crystal	space group	case	method	remark	result
Nd₂O₇Se₂	P3̄c1, no. 165	-	ML-r2SCAN+U	-	bulk modulus 86 GPa
Ba₂Be₂O₆Zr	C2/m, no. 12	-	ML-r²SCAN	-	E_form -3.2 eV/atom
V₃Sn/GaN (0001) stack	-	-	ML-r²SCAN	-	interfacial energy per unit area (γ_int) 0.8 J/m²
NaO₆PtRa	C2/c, no. 15	-	ML-r²SCAN	without LO-TO splitting	highest optical phonon frequency at Γ 727 cm^-1
Cu₂GeMgTe₄	I4̄2m, no. 121	Hᵢ defect, in the growth that favours it most	ML-r2SCAN+rVV10 with HSE06 band edges	further charges may be stable	defect formation enthalpy with the Fermi energy at midgap 1.8 eV
As₂F₁₂Mg	P1̄, no. 2	-	ML-r2SCAN+rVV10	without LO-TO splitting	highest optical phonon frequency at Γ 766 cm^-1
NbP₃S₁₂Zr	R3c, no. 161	-	ML-r²SCAN	without LO-TO splitting	highest optical phonon frequency at Γ 631 cm^-1
CuGa₂Sn₄Zn₂	I4̄m2, no. 119	-	ML-PBEsol with spin–orbit coupling	-	resistivity ρ at 300 K 17 micro-ohm cm
body-centered cubic niobium	-	isolated Cu impurity	ML-r²SCAN	-	ΔH_sol (elemental solute reference) 0.5 eV
Mg₃S₄Sn(011̄8) surface	R3̄m, no. 166	-	ML-r2SCAN+rVV10	-	IP 4.4 eV
Ti3MnCo5Ge4Rh3	C2/c	-	ML-r²SCAN	-	G-modulus 89 GPa
non-crystalline Si₀.₃Se₀.₇	-	-	an ML model of a learned potential	-	volumetric mass density 3.1 g cm⁻³
Co2AuAl3	P4/mmm	(103) surface	ML-r²SCAN	-	E_vac − EF 4.8 eV
ordered Ti₅Ge₀.₅Si₂.₅	I422, no. 97	-	ML-r²SCAN	-	G-modulus 104 GPa
O₆RhSr₂Ta	Fm3̄m, no. 225	-	ML-r2SCAN, quasi-harmonic to first order	-	αV/3 at room temperature (r2SCAN) 7 ×10⁻⁶ K⁻¹
BrCl₆Ru	C2/c, no. 15	-	ML-r2SCAN+rVV10	-	E_form -0.5 eV/atom
K(110) on Sr-ended SrSnO3(010) (orthorhombic perovskite structure)	-	-	ML-r2SCAN+rVV10	this method failed a lab check	ideal work of separation (W_sep) 0.5 J/m²
ScPd2Al	Fm-3m	-	ML-r²SCAN	without LO-TO splitting	highest optical phonon frequency at Γ 275 cm^-1
LiZnN (lithium zinc nitride)	Pnma, no. 62	-	ML-r²SCAN	without LO-TO splitting	highest optical phonon frequency at Γ 598 cm^-1
CuIn₂Sc₃(001) surface	P4/mmm, no. 123	-	ML-r²SCAN	-	E_vac − EF 3.9 eV
IrGe/BP (001) stack	-	-	ML-r²SCAN	-	interfacial energy per unit area (γ_int) 1.0 J/m²
BaMg2Au3	P6/mmm	-	ML-r²SCAN	-	E_form -0.6 eV/atom
Bi₂F₄Te	R3̄m, no. 166	at 300 K	ML-r²SCAN	-	lattice thermal conductivity without isotope scattering 1.3 W m⁻¹ K⁻¹
B₈CdO₁₆Sr₃(010) surface	Pba2, no. 32	-	ML-r²SCAN	-	E_surf 0.8 J/m²